Estimated by a model fitted to DFT

hexagonal Ta5N6(0001)/hexagonal Co(0001) interface; ML-estimated r2SCAN+rVV10; separation work 3.1 J/m²
cubic Ta3Al2C(110)/orthorhombic Sr2Nb2O7(010) interface; ML-estimated r2SCAN+rVV10 (remark: this method failed a lab check: work of separation); separation work 1.9 J/m²
rhombohedral GeTe(11-20)/chalcopyrite CuAlTe2(110) interface; ML-estimated r2SCAN+rVV10; separation work 0.7 J/m²
cubic LaS(100)/hexagonal Cr2AlC(0001) interface; ML-estimated r2SCAN+rVV10; separation work 2.1 J/m²